Properties predicted by machine learning for real and hypothetical materials:

Ca1 Ga1 In1 O4 in R3m, No. 160 / ML-r2SCAN meta-GGA (remark: without LO-TO splitting) / highest phonon wavenumber at q = 0 (without LO–TO splitting): 656 cm^-1
Ca1 O3 Ti1 in Pm-3m, No. 221 / ML-r2SCANh (remark: without LO-TO splitting) / highest phonon wavenumber at q = 0 (without LO–TO splitting): 625 cm^-1
C5 Ti6 in C2/m, No. 12 / ML-r2SCAN meta-GGA (remark: without LO-TO splitting) / highest phonon wavenumber at q = 0 (without LO–TO splitting): 735 cm^-1
Gd1 O4 Pb2 in Pbam, No. 55 / ML-r2SCAN meta-GGA (remark: without LO-TO splitting) / highest phonon wavenumber at q = 0 (without LO–TO splitting): 521 cm^-1